Predictions of a model fitted to DFT for materials that may not exist (not first-principles results).

| crystal | functional | remark | result |
|---|---|---|---|
| InGaP2(112) [P-4m2] [zincblende (110)] with a La2O3(110) [Ia-3] overlayer | ML-r2SCAN+rVV10 with HSE06 band edges | - | valence band step from InGaP2 to La2O3 -2.40 eV |
| Fm-3m HfO2(111) on R-3m TlErS2(0001) | ML-r2SCAN+rVV10 with HSE06 band edges | 4f levels left out | valence band step from TlErS2 to HfO2 -3.85 eV |
| C(110) [Fd-3m] with an AlInN2(100) [Pmc21] [wurtzite (11-20)] overlayer | ML-r2SCAN+rVV10 with HSE06 band edges | - | valence band step from C to AlInN2 -0.72 eV |
| TaON(100) [P21/c] with a NaCl(100) [Fm-3m] overlayer | ML-r2SCAN+rVV10 with HSE06 band edges | - | valence band step from TaON to NaCl -1.08 eV |
| YCuO2(11-22) [P63/mmc] with a KYS2(10-14) [R-3m] overlayer, coincidence cell 2 | ML-r2SCAN+rVV10 with HSE06 band edges | - | valence band step from YCuO2 to KYS2 -0.03 eV |
| KAgO(101) [I4/mmm] with a KLaO2(0001) [R-3m] overlayer | ML-r2SCAN+rVV10 with HSE06 band edges | - | valence band step from KAgO to KLaO2 0.06 eV |
| MgTe2O5(010) [Pbcn] with a RbI(110) [Fm-3m] overlayer | ML-r2SCAN+rVV10 with HSE06 band edges | - | valence band step from MgTe2O5 to RbI -0.25 eV |
| GeTe(110) [Fm-3m] with a P2O5(100) [Pnma] overlayer | ML-r2SCAN+rVV10 with HSE06 band edges | - | valence band step from GeTe to P2O5 -6.55 eV |
| ScAlO3(110) [Pnma] with an AlAs(110) [F-43m] overlayer | ML-r2SCAN+rVV10 with HSE06 band edges | - | valence band step from ScAlO3 to AlAs 3.31 eV |
| P-3m1 CaMg2As2(0001) on Aem2 Bi2TeO5(100) | ML-r2SCAN+rVV10 with HSE06 band edges | - | valence band step from Bi2TeO5 to CaMg2As2 2.52 eV |
| BaGeO3(001) [P212121] with a CuInTe2(110) [I-42d] overlayer | ML-r2SCAN+rVV10 with HSE06 band edges | - | valence band step from BaGeO3 to CuInTe2 3.24 eV |
| Sr3Ti2O7(001) [I4/mmm] with a Th3N4(0001) [R-3m] overlayer | ML-r2SCAN+rVV10 with HSE06 band edges | - | valence band step from Sr3Ti2O7 to Th3N4 2.18 eV |
| Pbcn MgNb2O6(100) on C2/c ZnSiO3(100) | ML-r2SCAN+rVV10 with HSE06 band edges | - | valence band step from ZnSiO3 to MgNb2O6 -0.25 eV |
| ZrO2(111) [Fm-3m] with a PbF4(001) [I4/mmm] overlayer | ML-r2SCAN+rVV10 with HSE06 band edges | - | valence band step from ZrO2 to PbF4 -2.93 eV |
| Pm-3m TlCl(100) on F-43m InP(110) | ML-r2SCAN+rVV10 with HSE06 band edges | - | valence band step from InP to TlCl -0.63 eV |
| Pnma GdScO3(100) on Immm RbO(011), fit 3 | ML-r2SCAN+rVV10 with HSE06 band edges | 4f levels left out | valence band step from RbO to GdScO3 -2.46 eV |
| KNdS2(10-14) [R-3m] with a CoCr2O4(111) [Fd-3m] overlayer | ML-r2SCAN+rVV10 with HSE06 band edges | 4f levels left out | valence band step from KNdS2 to CoCr2O4 -0.20 eV |
| Pm-3m CsPbCl3(110) on I4mm Pb2ZrTiO6(110) [perovskite (100)] | ML-r2SCAN+rVV10 with HSE06 band edges | - | valence band step from Pb2ZrTiO6 to CsPbCl3 1.55 eV |
| HfO2(111) [Fm-3m] with a Mg2SiO4(101) [Pnma] overlayer | ML-r2SCAN+rVV10 with HSE06 band edges | - | valence band step from HfO2 to Mg2SiO4 0.07 eV |
| ScAlO3(001) [Pnma] with a GaF3(10-14) [R-3c] overlayer, coincidence cell 2 | ML-r2SCAN+rVV10 with HSE06 band edges | - | valence band step from ScAlO3 to GaF3 -2.99 eV |
| NaN3(01-12) [R-3m] with a MgNb2O6(100) [Pbcn] overlayer | ML-r2SCAN+rVV10 with HSE06 band edges | - | valence band step from NaN3 to MgNb2O6 -1.01 eV |
| Al2O3(0001) [R-3c] with a SrF2(110) [Fm-3m] overlayer | ML-r2SCAN+rVV10 with HSE06 band edges | - | valence band step from Al2O3 to SrF2 -2.15 eV |
| InBr(010) [Cmcm] with a SiC(111)B [F-43m] overlayer | ML-r2SCAN+rVV10 with HSE06 band edges | - | valence band step from InBr to SiC -0.69 eV |
| Na2Se(110) [Fm-3m] with a NaF(100) [Fm-3m] overlayer | ML-r2SCAN+rVV10 with HSE06 band edges | - | valence band step from Na2Se to NaF -4.12 eV |
| BaS(100) [Fm-3m] with an As2Te3(201) [C2/m] overlayer | ML-r2SCAN+rVV10 with HSE06 band edges | - | valence band step from BaS to As2Te3 0.44 eV |
| ZnSiO3(110) [C2/c] with a CaF2(111) [Fm-3m] overlayer | ML-r2SCAN+rVV10 with HSE06 band edges | - | valence band step from ZnSiO3 to CaF2 -1.68 eV |
| R-3m Cs2O(10-14) on Pnma CaSc2O4(001) | ML-r2SCAN+rVV10 with HSE06 band edges | - | valence band step from CaSc2O4 to Cs2O 1.66 eV |
| MoSe2(0001) [P63/mmc] with a Cu3VS4(100) [P-43m] overlayer | ML-r2SCAN+rVV10 with HSE06 band edges | - | valence band step from MoSe2 to Cu3VS4 0.24 eV |
| NaBr(100) [Fm-3m] with a RbBr(100) [Fm-3m] overlayer | ML-r2SCAN+rVV10 with HSE06 band edges | - | valence band step from NaBr to RbBr -0.02 eV |
| Fm-3m HgF2(110) on F-43m InP(110) | ML-r2SCAN+rVV10 with HSE06 band edges | - | valence band step from InP to HgF2 -2.13 eV |
| P-3m1 AgScSe2(10-10) on P21/c Ba2TiO4(001) | ML-r2SCAN+rVV10 with HSE06 band edges | - | valence band step from Ba2TiO4 to AgScSe2 2.00 eV |
| Bi2Se3O10(110) [C2/c] with a SrMg2As2(0001) [P-3m1] overlayer | ML-r2SCAN+rVV10 with HSE06 band edges | - | valence band step from Bi2Se3O10 to SrMg2As2 3.39 eV |